Estimates, from a fitted model

For each compound: ML-estimated band-gap energy [electronvolts]; ML-estimated average atomic volume [Å³]
Hg₀.₉₇Fe₀.₀₃S: 1.54 24
CuAl0.99S0.99N0.99I0.01: 2.06 14.1
Cd₀.₆Hg₂.₄AsS₄Cl: 2.39 24
C₀.₈N₀.₂: 3.22 10.0
Cd3Sn0.06Sb1.94: 0.42 28
Ca₃Cu₂Cl₁.₂Br₀.₈O₄: 1.50 15.1
Tl₂Hg₃Se₃.₈₄Te₀.₁₆: 1.44 28
K₁.₉₅Na₀.₀₅SrTa₂O₇: 3.81 14.4
Sn2SbTe1.1Se0.9I3: 1.27 35
Cs2Mn3Ge5O14: 3.62 15.5
NaBTe₂: 1.85 27
rhombohedral VCuO₂ (R-3m): 1.77 10.9
Mg₀.₂₇Mn₀.₇₃SiN₂: 3.74 10.9
NbO₀.₈₉N₀.₉₇F₀.₀₃: 2.13 10.7
FeAl0.2Ga2.8: 0.40 15.9
NiInGaS₄: 1.51 21
monoclinic Si₃Cr₂.₄Ga₀.₆O₁₀.₅ (C2/m): 3.55 10.6
Sr₇Rb₁₂Hf₂O₁₇: 3.94 21
K₃Sn₃GeP₃S₁₇: 2.67 26
SbTeFe: 0.17 21
TlCdHg₄Cl₁₁: 3.69 28
Cs₂NaY₀.₉₈Dy₀.₀₂Br₆: 5.47 36
NdLa3S6: 2.32 25
GaAs₀.₈₃Bi₀.₁₇: 0.55 24